These notes report only estimates from a machine-learned model of what the named methods would give, not calculations or measurements. Some random noise has been added.

If you need the defect-defect binding energy for N at an interstitial site next to Sc substituting for Ge in SiGe (F-43m) (remark: all defects neutral), ML-predicted HSE06 gives 2.2 eV.
Next is one Co atom in place of a host Si atom as a nearest neighbour of one Co atom in place of a host Ge atom in SiGe, ordered as zinc blende (the real alloy is random), where ML-predicted HSE06 puts the neutral-state binding energy at 0.71 eV.
At the ML-predicted HSE06 level, the sequential binding energy (energy with which the preformed neutral cluster holds one further neutral interstitial) for a vacancy with two N on neighbouring lattice sites in germanium with an extra H atom between lattice sites attached is about 2.6 eV.
Here the incremental interstitial binding energy for one Pd atom in an interstitial position added to the SbV cluster in germanium (remark: all defects neutral) is given by ML-predicted HSE06 as about 2.7 eV.
The ML-predicted HSE06 prediction for the interstitial binding energy (relative to the existing neutral cluster and a distant neutral interstitial, positive if bound) of Si containing the Mn interstitial attached to a vacant site bordered by three C in substitutional positions is 2.7 eV.
The ML-predicted HSE06 functional places the neutral-pair binding energy for Si with substitutional Cu sitting right next to the Mn_i defect at 1.93 eV.
Next is Cu on the Ge sublattice in the first coordination shell of an extra Na atom between lattice sites in SiGe, ordered as zinc blende (the real alloy is random), where ML-predicted HSE06 puts the neutral complex binding energy at 1.24 eV.
Note that the ML-predicted HSE06 incremental binding energy (separate cluster and interstitial minus the combined complex, all neutral) for an interstitial Mn atom held at a vacancy whose nearest neighbours include one P in Si (Fd-3m) is 3.9 eV.
For the binding energy of the nearest-neighbour pair of an extra O atom between lattice sites and one Zr atom in place of a host Ge atom in germanium (remark: all defects neutral), ML-predicted HSE06 yields 2.30 eV.
The ML-predicted HSE06 number for the binding energy (drop in energy from two distant neutral defects to one neutral pair) of a single N interstitial and Zn substituting for Si on neighbouring sites in silicon is about 1.6 eV.
The entry for substitutional Pt on the Ge site next to the Mn_Ge substitutional defect in SiGe, ordered as zinc blende (the real alloy is random) (remark: all defects neutral) records the ML-predicted HSE06 pairwise binding energy as about 0.40 eV.
